Calculated results with some random noise added

Q: What does approximate HSE give for a Cl–Ge defect pair (Cl(O)–Ge(Al)) in alpha-Al₂O₃?
A: The transition level above valence band (0/-1) is 6.78 eV.